crystal & symmetry & functional & magnetic moment [μB/atom] \\
\hline
F5 O2 Rh1 & Immm & ML-r2SCAN+rVV10 & 0.001 \\